Values estimated by a neural network

With ML-r2SCAN meta-GGA, we obtain for monoclinic Sr2Ta2O7 (strontium pyrotantalate) (space group C2/m) (remark: without LO-TO splitting) a highest phonon wavenumber at q = 0 (without LO–TO splitting) of 901 1/cm.
With ML-DD-RSH-CAM, we obtain for Mg on Al's site in Al5As3S3 (space group Pmm2) (remark: further charges may be stable) an acceptor level (0/-1) above Ev of 0.74 eV.
With ML-r2SCAN meta-GGA, we obtain for RhW on top of amorphous HfO2 (remark: a learned potential made the glass) a work per unit area to separate the interface without relaxation of 2.35 J m-2.
With ML-r2SCAN+U, we obtain for a trigonal Al2 Ni2 O9 Sn2(01-12) slab (space group P-3c1) an E_vac − E_VBM of 6.01 eV.
With an ML model of a dielectric-dependent hybrid + SOC, we obtain for LaGaO3/LaSc0.5In0.5O3 on KTaO3(001) (remark: this method failed a lab check) a valence band offset (first layer relative to the second layer) of -0.02 eV.
Calculations on a Si3N4(11-20) (P63/m)/SiGe(110) (F-43m) stack, coincidence cell 2 with ML-r2SCAN+rVV10 (remark: this method failed a lab check) yield a separation work of 2.49 J m-2.
Calculations on P63/mmc Os(10-11) on Fm-3m BaSe(100) with ML-r2SCAN+rVV10 with HSE06 band edges (remark: this method failed a lab check) yield a Schottky barrier Φn of 0.44 eV.
Calculations on orthorhombic As1 K1 Li1 O9 Sb1 U1 (space group Pmmn) with ML-r2SCAN meta-GGA yield a formation energy of -2.19 eV atom⁻¹.
With ML-r2SCAN+rVV10, we obtain for the interface between Au(111) and BaO(001) (remark: this method failed a lab check) an ideal work of separation (W_sep) of 0.80 J m-2.
Calculations on amorphous Ti0.7Nb0.3O1.31N0.56/1L WSe2 with ML-r2SCAN with hybrid band edges (remark: a learned potential made the glass; this method failed a lab check) yield a conduction-edge offset (insulator minus the semiconductor) of -0.49 eV.
Calculations on BaSiN2(010) (Cmce) on top of Ca3PN(110) (Pm-3m) with ML-r2SCAN+rVV10 with HSE06 band edges yield a valence band offset (film relative to the substrate) of -1.48 eV.
Calculations on the point defect N_O in orthorhombic KBePO4 (potassium beryllium phosphate) (space group Pna21) with ML-r2SCAN with HSE06 band edges (remark: further charges may be stable) yield an acceptor level (0/-1) above Ev of 3.19 eV.